# Predictions of a model fitted to DFT for materials that may not exist (not simulated directly)

[ML-r2SCAN+rVV10] bilayer Cr3S4 (remark: this method failed a lab check): work of adhesion (W_ad) = 0.366 J/m²
[ML-r2SCAN+rVV10] tetragonal ZnGa₂Se₄ (zinc gallium selenide) (space group I-42m), (103) slab: ionisation energy = 6.04 eV